Surrogate-model predictions

compound & functional & remark & result \\
\hline
P6$_3$/mmc BaAgSb(10-10) covered by Fm-3m AcH$_2$(110) & ML-r2SCAN+rVV10 & this method failed a lab check: work of separation & work of separation (WoS) 0.69 J/m² \\
P4/nmm LaSF(001) covered by Pm-3m FeCo(110) & ML-r2SCAN+rVV10 & this method failed a lab check: work of separation & work of separation (WoS) 1.96 J/m² \\
I-4 ZnIn$_2$Se$_4$(100) covered by Pm-3m NbIr$_3$(100) & ML-r2SCAN+rVV10 & this method failed a lab check: work of separation & work of separation (WoS) 2.65 J/m² \\
P2$_1$3 CoSi(110) covered by I4/mmm WSi$_2$(101) & ML-r2SCAN+rVV10 & - & work of separation (WoS) 3.51 J/m² \\
P6/mmm TaB2(10-11) on Imm2 Cu2GeTe3(010) & ML-r2SCAN+rVV10 & - & work of separation (WoS) 1.36 J/m² \\
Pnnm InS(010) covered by Pnnm CuSe$_2$(001) & ML-r2SCAN+rVV10 & this method failed a lab check: work of separation & work of separation (WoS) 0.61 J/m² \\
I4$_1$/amd HfSiO$_4$(101) covered by P-4m2 HgCdTe$_2$(112) [zincblende (110)] & ML-r2SCAN+rVV10 & - & work of separation (WoS) 0.51 J/m² \\
Fd-3m Si(100) covered by Fm-3m Th(110) & ML-r2SCAN+rVV10 & this method failed a lab check: work of separation & work of separation (WoS) 2.98 J/m² \\
R-3m Bi(01-12) on Immm Sr2PdO3(101) & ML-r2SCAN+rVV10 & this method failed a lab check: work of separation & work of separation (WoS) 0.56 J/m² \\
P63/mmc Hf2S(10-10) on I-4 Ti3Ge(101) & ML-r2SCAN+rVV10 & - & work of separation (WoS) 3.17 J/m² \\
Cmc21 Ag2GeS3(110) on Pm-3m Ca3PN(100) & ML-r2SCAN+rVV10 & - & work of separation (WoS) 1.46 J/m² \\
Al(001) on LiCl(110) (rock salt structure) & ML-r2SCAN+rVV10 & this method failed a lab check: a work of adhesion's change between two substrates & interfacial cleavage energy 0.26 J/m² \\
I4/mmm MoSi$_2$(101) covered by Pnma IrSi(011) & ML-r2SCAN+rVV10 & - & work of separation (WoS) 3.04 J/m² \\
Ca(001)/orthorhombic perovskite-type CaZrO$_3$(001) interface & ML-r2SCAN+rVV10 & this method failed a lab check: a work of adhesion's change between two substrates & interfacial cleavage energy 1.06 J/m² \\
I4/mmm MoSi$_2$(001) covered by Pa-3 PdSb$_2$(111) & ML-r2SCAN+rVV10 & - & work of separation (WoS) 2.57 J/m² \\
P63/mmc Ti(0001) on R-3m HgIn(01-12) & ML-r2SCAN+rVV10 & - & work of separation (WoS) 2.85 J/m² \\
P4/nmm ZrSiSe(001) covered by Cmcm HfSi$_2$(010) & ML-r2SCAN+rVV10 & - & work of separation (WoS) 2.05 J/m² \\
P4$_2$/mnm CoGa$_3$(111) covered by R-3m Bi$_4$Se$_3$(0001) & ML-r2SCAN+rVV10 & - & work of separation (WoS) 0.85 J/m² \\
Cu$_3$Au(111)/GeO$_2$(101) (rutile type) interface & ML-r2SCAN+rVV10 & this method failed a lab check: a work of adhesion's change between two substrates & interfacial cleavage energy 1.36 J/m² \\
P-3m1 Ag$_2$F(01-11) covered by Fm-3m PtSn$_2$(110) & ML-r2SCAN+rVV10 & - & work of separation (WoS) 1.2 J/m² \\
Pm-3m SrMg(110) covered by P4/mbm Nb$_3$B$_2$(111) & ML-r2SCAN+rVV10 & - & work of separation (WoS) 2.5 J/m² \\
Sc(0001) on SrMoO4(001) (scheelite structure) & ML-r2SCAN+rVV10 & this method failed a lab check: a work of adhesion's change between two substrates & interfacial cleavage energy 2.73 J/m² \\
I4/mcm Cr$_5$B$_3$(001) covered by Pnnm CuSe$_2$(010) & ML-r2SCAN+rVV10 & - & work of separation (WoS) 4.06 J/m² \\
Y(0001)/berlinite-type GaPO$_4$(01−12) interface & ML-r2SCAN+rVV10 & this method failed a lab check: a work of adhesion's change between two substrates & interfacial cleavage energy 2.79 J/m² \\